Surrogate-model predictions

ML-DFT-HSE06 gives a Hf(i)-Mn(i) pair in monoclinic hafnia [P21/c] a binding energy (energy cost of separating the pair) for (Hf(i)-Mn(i))^•• from Hf(i)^•• + Mn(i)^× of 0.96 eV.